Predictions of a model fitted to DFT for possibly hypothetical materials

ML-DFT-HSE06 run on BaSrYBiO6 (111) surface (F-43m), from the bulk band edges finished: ionization potential = 5.19 eV
ML-r2SCAN with hybrid band edges run on gallium arsenide covered by P2Zr2O9 (remark: a learned potential made the glass; this method failed a lab check) finished: electron barrier = 2.57 eV
ML-RPBE run on Zr5Ge4 (110) surface (P4_12_12) finished: adsorption energy of N by RPBE = -2.10 eV
ML-DFT-r2SCAN run on Sr3ZrTe2 (105) surface (Immm) finished: work function = 2.56 eV
ML-DFT-r2SCAN run on Sr8AlInGa3Si3 (Pmm2) finished: shear modulus = 25.9 GPa
ML-DFT-HSE06 run on C8H10Cl2O2Ru (P1) finished: estimated band gap = 4.11 eV
ML-DFT-HSE06 run on CaYScTe4 (P2/m), (100) surface, from the bulk band edges finished: ionization potential = 4.66 eV
ML-DFT-r2SCAN run on potassium metaantimonate (KSbO3) (Fd-3m) finished: mean electron mass = 0.30 electron masses
ML-r2SCAN+rVV10 with HSE06 band edges run on BaNbO3(100)/Cu2CdGeTe4(001) interface (remark: this method failed a lab check) finished: electron barrier = 0.06 eV
ML-r2SCAN+rVV10 run on a-Si32.2B2.4O60.2N5.2 (remark: a learned potential made the glass) finished: density = 2.25 g/cm³
ML-r2SCAN with HSE06's shift run on a-Te-Hf-As (26 at.% Hf and 23 at.% As, balance Te) (remark: a learned potential made the glass; this method failed a lab check) finished: estimated Tauc gap = 1.23 eV
ML-DFT-r2SCAN run on VGe2 (Cmcm), (111) surface finished: work function = 4.40 eV
ML-DFT-r2SCAN run on ordered ScRhSe1.5S1.5 (P2_1) finished: mean electron mass = 1.14 electron masses
ML-r2SCAN+rVV10 run on TlZnAsS3 (041) surface (Cmce), from the bulk band edges finished: ionization potential = 5.61 eV
ML-HSE06 + spin-orbit coupling run on ZnCdSe (Zn content 18.75%)/In0.4375Ga0.5625As0.25Sb0.75 grown on ZnS0.25Te0.75(001) (remark: this method failed a lab check) finished: electron barrier from the first layer into the second = 0.38 eV
ML-r2SCAN+rVV10 run on tantalum hemicarbide (0001)/Mo2GaC(0001) junction (remark: this method failed a lab check) finished: work of separation = 6.15 J/m²
an ML model of a dielectric-dependent hybrid + spin-orbit coupling run on BaHf0.75Ge0.25O3/lanthanum gallate grown on KNb0.75Sb0.25O3(001) (remark: this method failed a lab check) finished: electron barrier from the first layer into the second = -0.19 eV
ML-r2SCAN+rVV10 run on TcHBrCl6 (P1) finished: energy of formation = -0.73 eV per atom
ML-DFT-r2SCAN run on ScTaB2 (111) surface (Amm2) finished: surface energy = 2.51 J/m²
ML-HSE06 + spin-orbit coupling run on ZnCdTe (Zn content 6.25%)/ZnCdSe (Zn content 43.75%) grown on InSb(110) (remark: this method failed a lab check) finished: electron barrier from the first layer into the second = -0.88 eV
ML-DFT-HSE06 run on UO2(OLi)2 (110) surface (Cmce), from the bulk band edges finished: ionization potential = 7.24 eV
ML-DFT-r2SCAN run on MgPt3(SO4)6 (R3), absolute temperature 300 K finished: isotopically pure lattice thermal conductivity = 1.17 W/(m K)
ML-r2SCAN+rVV10 with HSE06 band edges run on scandium phosphate (100) covered by lead(111) finished: electron barrier = 1.73 eV
ML-r2SCAN+rVV10, quasi-harmonic to first order run on CuGeAsTe (Pmn21) finished: mean linear thermal expansion at 300 K by r2SCAN = 8.8 10⁻⁶/K